This document contains no calculations or measurements, only machine-learned estimates of what each named method would give. Some random noise has been added.

The binding energy (energy released when two neutral defects form a neutral pair) for InGaAs2 with a single S atom replacing As sitting right next to Ge occupying one Ga site, according to ML-predicted HSE06, is about -0.31 eV.
The ML-predicted r2SCAN prediction for the segregation energy per atom (most stable interface position minus a position inside the semiconductor) of the C-on-Si substitution at the interface of SiGe(001) with an overlayer of amorphous HfO1.22N0.52 (remark: an idealized interface; a learned potential made the glass) is -1.0 eV.
Property: binding energy (cost of moving the two defects far apart, all species neutral); system: Ni on the Ge sublattice in the first coordination shell of an extra Zn atom between lattice sites in SiGe, ordered as zinc blende (the real alloy is random); ML-predicted HSE06 value: about 2.0 eV.
Estimated segregation energy (negative when the best interface site is more stable than a site inside the semiconductor) for the Y2Au/Si(110) heterointerface hosting an extra H atom between lattice sites (remark: an idealized interface) (ML-predicted r2SCAN): -2.05 eV.
Within the ML-predicted HSE06 approximation, the defect-defect binding energy for the Hf_W substitutional defect next to an interstitial B atom in bulk 2H-WSe2 (remark: all defects neutral) takes the value 1.4 eV.
Density functional theory with ML-predicted HSE06 puts the neutral-interstitial binding energy for the Si4V cluster in Ge (Fd-3m) with the Ta interstitial attached at 3.8 eV.
Next is SiGe, ordered as zinc blende (the real alloy is random) with a single Sc interstitial sitting right next to the Ca-on-Ge substitution (remark: all defects neutral), where ML-predicted HSE06 puts the pairwise binding energy at 2.77 eV.
Going by ML-predicted r2SCAN+rVV10, the relaxed separation energy per unit area for Rh(111) on α-cristobalite-type SiO2(111) with 1/4 ML of Al between them (remark: this method failed a lab check: a work of adhesion's change between two substrates) should be 2.0 J/m2.
With ML-predicted r2SCAN, the segregation energy (energy change on moving the dopant from inside the semiconductor to its most stable interface site) for C substituting for Si located at the Si(111)/NbGe2 boundary (remark: an idealized interface) is -0.7 eV.
For the pair stabilization energy (energy saved by combining two neutral defects into a neutral complex) for the nearest-neighbour pair of Ru on a host lattice site and the Fe interstitial in germanium, the ML-predicted HSE06 value is about 1.32 eV.
Note on the first-neighbour pair formed by substitutional Br on the S site and one Ru atom in place of a host Zn atom in zinc-blende ZnS: complex binding energy (sum of the two neutral formation energies minus that of the neutral pair) with ML-predicted HSE06 is 0.6 eV.
The value we adopt for the ML-predicted r2SCAN relaxed work of separation of an interface holding 3.4e14 atoms/cm² of Cr between Pd(111) and rock salt-type TiN(110) (remark: not checked against measurements) is 3.6 J/m².
Note that the ML-predicted r2SCAN segregation energy (best interface site versus semiconductor bulk, negative values favour pile-up) for Sb at a site normally held by Si at the plane of contact between VN and Si(110) (remark: an idealized interface) is -0.69 eV.
The predicted segregation energy per dopant atom for the Ni interstitial located at the SiGe(001)/amorphous SrO boundary (remark: an idealized interface; a learned potential made the glass), using ML-predicted r2SCAN, is -0.4 eV.
The entry for the defect formed when a vacancy left by a missing Zr atom captures a single S interstitial in HfZrO4 records the ML-predicted HSE06 defect-pair binding energy (all species neutral, positive for attraction) as 8.7 eV.
At the ML-predicted r2SCAN level, the interfacial work of separation (both surfaces relaxed, impurity retained by the one that binds it more strongly) for the interface between W(110) and B-type pentoxide-type Nb2O5(110) containing 4.8 atoms of S per square nanometre (remark: not checked against measurements) is 0.5 J/m2.
What does ML-predicted r2SCAN give for the relaxed work of separation of TiAl(101) on Hf-ended orthorhombic perovskite-type SrHfO3(010) with 0.57 ML of Ti where the two meet (remark: not checked against measurements)? 1.6 J/m2.
